Estimated by a model fitted to DFT

the TaAs(001) [I4_1md]/Mo3B2(100) [P4/mbm] interface was studied in ML-r2SCAN+rVV10, where its work of separation equals 4.88 J/m^2. the La2Pd2O5(100) [P4_2/m]/ScAl3N4(010) [Cm] [wurtzite (11-20)] interface was studied in ML-r2SCAN+rVV10, where its work of separation equals 1.28 J/m^2. the FeNi3(110) [Pm-3m]/GaPO4(10-10) [P3_121] interface was studied in ML-r2SCAN+rVV10 (remark: this method failed a lab check: work of separation), where its work of separation equals 1.23 J/m^2. Within ML-r2SCAN+rVV10, the TmAu(110) [Pm-3m]/V3B2(110) [P4/mbm] interface is found to have a work of separation of 3.3 J/m^2. I41/amd TiO2(112) on Fm-3m MnSe(100) was studied in ML-r2SCAN+rVV10, where its work of separation equals 1.01 J/m^2. Pm-3m TmAu(110) on Cmc21 Si2N2O(100) was studied in ML-r2SCAN+rVV10 (remark: this method failed a lab check: work of separation), where its work of separation equals 3.15 J/m^2. Within ML-r2SCAN+rVV10, P4/mbm Ta3B2(111) on P-62m Pt2Ge(10-10) is found to have a work of separation of 4.5 J/m^2. Within ML-r2SCAN+rVV10, the PtTe(0001) [R-3m]/W(111) [Im-3m] interface is found to have a work of separation of 2.18 J/m^2. Within ML-r2SCAN+rVV10, the Co2Si(100) [Pnma]/Ga(001) [Cmce] interface is found to have a work of separation of 3.48 J/m^2. Within ML-r2SCAN+rVV10, the Nb3Si2(100) [P4/mbm]/BaWO4(101) [I4_1/a] interface (remark: this method failed a lab check: work of separation) is found to have a work of separation of 1.3 J/m^2. Within ML-r2SCAN+rVV10, the MoO2(10-1) [P2_1/c]/RuB2(110) [Pmmn] interface is found to have a work of separation of 2.03 J/m^2. Within ML-r2SCAN+rVV10, the LaRh(111) [Cmcm]/NbPd3(112) [I4/mmm] interface is found to have a work of separation of 2.92 J/m^2. P63/mmc NiAs(10-10) on P42/mnm SnO2(101) was studied in ML-r2SCAN+rVV10 (remark: this method failed a lab check: work of separation), where its work of separation equals 0.96 J/m^2. Within ML-r2SCAN+rVV10, the AgInS2(101) [I-42d]/CdSiAs2(101) [I-42d] interface is found to have a work of separation of 0.57 J/m^2. I4/mmm Pt2Si(100) on P-3m1 CaZn2P2(10-11) was studied in ML-r2SCAN+rVV10 (remark: this method failed a lab check: work of separation), where its work of separation equals 1.58 J/m^2. Within ML-r2SCAN+rVV10, the Ti3InN(110) [Pm-3m]/Sr3GeO(100) [Pnma] interface (remark: this method failed a lab check: work of separation) is found to have a work of separation of 1.8 J/m^2. Within ML-r2SCAN+rVV10, the OsSb2(010) [Pnnm]/Cu2GeS3(010) [Cc] interface is found to have a work of separation of 1.31 J/m^2. Within ML-r2SCAN+rVV10, the PtCoO2(01-12) [R-3m]/ZrH2(101) [I4/mmm] interface is found to have a work of separation of 2.75 J/m^2. the W5Si3(100) [I4/mcm]/Sr3GeO(100) [Pnma] interface was studied in ML-r2SCAN+rVV10 (remark: this method failed a lab check: work of separation), where its work of separation equals 1.48 J/m^2. P63/m Si3N4(10-10) on R-3m KPrS2(0001) was studied in ML-r2SCAN+rVV10, where its work of separation equals 0.99 J/m^2. Within ML-r2SCAN+rVV10, P4/mmm TiAl(110) on Fm-3m Pt(111) is found to have a work of separation of 5.35 J/m^2. the LaGa2(10-12) [P6/mmm]/Mo(100) [Im-3m] interface was studied in ML-r2SCAN+rVV10, where its work of separation equals 3.78 J/m^2. Within ML-r2SCAN+rVV10, the Mo5Si3(101) [I4/mcm]/Li(110) [Im-3m] interface is found to have a work of separation of 2.17 J/m^2. the Ni3Se2(10-11) [R32]/ScNi2(100) [Fd-3m] interface was studied in ML-r2SCAN+rVV10, where its work of separation equals 2.79 J/m^2.